Estimates for ideal, clean interfaces

When hexagonal Zr5Si3 (10-10) on an orthorhombic CsS (011) substrate is calculated with estimated r²SCAN+rVV10 (remark: this method failed a lab check: work of separation), the work of separation W_sep is 1.86 J/m².